These calculated values have been blurred a little, so none is exact.

The value we adopt for the approximate r2SCAN meta-GGA minimum segregation energy of the Cu(Mg) alloy at 400 K is about -0.7 eV.
Property: minimum segregation energy; system: the Ir(Ag) alloy at 850 K; approximate r2SCAN meta-GGA value: about -1.04 eV.
If approximate r2SCAN meta-GGA is used for the Al(Pt) alloy at 500 K, the resulting minimum segregation energy is about -0.39 eV.
Based on approximate r2SCAN meta-GGA, the minimum segregation energy for the Pt(Mg) alloy at 500 K is estimated at about 0.05 eV.
Approximate r2SCAN meta-GGA | the Ag(Bi) alloy at 500 K | minimum segregation energy | -1.01 eV
The minimum segregation energy obtained with approximate r2SCAN meta-GGA for the W(Sc) alloy at 550 K is about -0.72 eV.
